Output of a DFT surrogate for materials that may not exist (not calculations)

We ran ML-r2SCAN+rVV10 on a stack of two HgInGaS4 monolayers (remark: this method failed a lab check) and found that its work of separation W_sep is 0.331 J m⁻². When bilayer TaNi2S2 is calculated with ML-r2SCAN+rVV10 (remark: this method failed a lab check), the work of separation W_sep is 0.379 J m⁻². When a stack of two P2SeTe monolayers is calculated with ML-r2SCAN+rVV10 (remark: this method failed a lab check), the work of separation W_sep is 0.290 J m⁻². When bilayer MoPt2S4 is calculated with ML-r2SCAN+rVV10 (remark: this method failed a lab check), the work of separation W_sep is 0.417 J m⁻².